{"formula": "amorphous Ni55Pb42Ba3 oxide", "xc": "ML-r²SCAN+rVV10", "remark": "a learned potential made the glass", "formation energy per atom [eV atom⁻¹]": -1.35}
{"formula": "amorphous Ag35S45Te20", "xc": "ML-r²SCAN+rVV10", "remark": "a learned potential made the glass", "formation energy per atom [eV atom⁻¹]": 0.02}
{"formula": "Ta₂O₅–GeO₂–B₂O₃ glass (48.8 mol% Ta₂O₅, 34.7 mol% GeO₂, 16.5 mol% B₂O₃)", "xc": "ML-r²SCAN+rVV10", "remark": "a learned potential made the glass", "formation energy per atom [eV atom⁻¹]": -2.67}
{"formula": "Ti₄₂Si₄₄As₉Se₅ glass (at.%)", "xc": "ML-r²SCAN+rVV10", "remark": "a learned potential made the glass", "formation energy per atom [eV atom⁻¹]": -0.51}
{"formula": "W₂₅Si₆₉O₆ glass (at.%, ρ = 2.589 g/cm³)", "xc": "ML-r²SCAN+rVV10", "remark": "a learned potential made the glass", "formation energy per atom [eV atom⁻¹]": 0.04}
{"formula": "In₂O₃–SiO₂–GeO₂ glass (65.3 mol% In₂O₃, 29.8 mol% SiO₂, 5 mol% GeO₂)", "xc": "ML-r²SCAN+rVV10", "remark": "a learned potential made the glass", "formation energy per atom [eV atom⁻¹]": -2.02}
{"formula": "Sn₅As₃₃Sb₂₁Te₄₁ glass (at.%)", "xc": "ML-r²SCAN+rVV10", "remark": "a learned potential made the glass", "formation energy per atom [eV atom⁻¹]": 0.06}
{"formula": "Zr₀.₅₉Ta₀.₂Al₀.₁₇Sr₀.₀₄O₁.₁₆N₀.₅₄ glass", "xc": "ML-r²SCAN+rVV10", "remark": "a learned potential made the glass", "formation energy per atom [eV atom⁻¹]": -2.81}
{"formula": "glassy Fe₅₆Zr₂₀Y₁₂B₁₂ (at.%)", "xc": "ML-r2SCAN meta-GGA", "remark": "a learned potential made the glass", "formation energy per atom [eV atom⁻¹]": 0.03}
{"formula": "As₆₅Sb₈Te₂₇ glass (at.%)", "xc": "ML-r²SCAN+rVV10", "remark": "a learned potential made the glass", "formation energy per atom [eV atom⁻¹]": 0.12}
{"formula": "amorphous In7Te47Se46", "xc": "ML-r²SCAN+rVV10", "remark": "a learned potential made the glass", "formation energy per atom [eV atom⁻¹]": -0.01}
{"formula": "Al₄₈Ge₂₁B₃₁ glass (at.%)", "xc": "ML-r2SCAN meta-GGA", "remark": "a learned potential made the glass", "formation energy per atom [eV atom⁻¹]": 0.13}
{"formula": "Ta₂O₅–In₂O₃ glass (59 mol% Ta₂O₅, 41 mol% In₂O₃)", "xc": "ML-r²SCAN+rVV10", "remark": "a learned potential made the glass", "formation energy per atom [eV atom⁻¹]": -2.64}
{"formula": "glassy Sr₄₂Zr₃₁Co₁₄Si₁₃ (at.%)", "xc": "ML-r2SCAN meta-GGA", "remark": "a learned potential made the glass", "formation energy per atom [eV atom⁻¹]": -0.06}
{"formula": "amorphous Ga26Se19S42Te13", "xc": "ML-r²SCAN+rVV10", "remark": "a learned potential made the glass", "formation energy per atom [eV atom⁻¹]": -0.39}
{"formula": "Al₄Sb₁₁Te₂₇Se₅₈ glass (at.%)", "xc": "ML-r²SCAN+rVV10", "remark": "a learned potential made the glass", "formation energy per atom [eV atom⁻¹]": -0.05}
{"formula": "Ta₂O₅–CaO–Al₂O₃ glass (34.5 mol% Ta₂O₅, 59.2 mol% CaO, 6.3 mol% Al₂O₃)", "xc": "ML-r²SCAN+rVV10", "remark": "a learned potential made the glass", "formation energy per atom [eV atom⁻¹]": -3.22}
{"formula": "C₄₀Pb₆₀ glass (ρ = 2.157 g/cm³)", "xc": "ML-r²SCAN+rVV10", "remark": "a learned potential made the glass", "formation energy per atom [eV atom⁻¹]": 0.15}
{"formula": "amorphous Si77Sn16Zr7 oxide", "xc": "ML-r²SCAN+rVV10", "remark": "a learned potential made the glass", "formation energy per atom [eV atom⁻¹]": -2.77}
{"formula": "amorphous Fe70Ge12B13Co5", "xc": "ML-r2SCAN meta-GGA", "remark": "a learned potential made the glass", "formation energy per atom [eV atom⁻¹]": 0.04}
{"formula": "amorphous Hf70Al19Si11 oxynitride with 50% N", "xc": "ML-r²SCAN+rVV10", "remark": "a learned potential made the glass", "formation energy per atom [eV atom⁻¹]": -2.53}
{"formula": "Se₇₅W₂₅ glass", "xc": "ML-r²SCAN+rVV10", "remark": "a learned potential made the glass", "formation energy per atom [eV atom⁻¹]": -0.41}
{"formula": "Ta₀.₈₆Ba₀.₀₈Sc₀.₀₆O₀.₅₃N₁.₁₉ glass", "xc": "ML-r²SCAN+rVV10", "remark": "a learned potential made the glass", "formation energy per atom [eV atom⁻¹]": -1.91}
{"formula": "glassy In₇₄Ta₈As₁₈ (at.%)", "xc": "ML-r²SCAN+rVV10", "remark": "a learned potential made the glass", "formation energy per atom [eV atom⁻¹]": 0.04}